ML estimates for possibly hypothetical materials (not first-principles results):

- cubic K2Mn2(SO4)3: ML-r²SCAN+U hole mass 32 m_e
- BaP (space group C2/m): ML-r²SCAN+rVV10 hole mass 0.8 m_e
- CaPtF6 (space group R-3): ML-r²SCAN hole mass 9 m_e
- monoclinic Ca1 H3 Pt1 (space group C2/c): ML-r²SCAN hole mass 0.8 m_e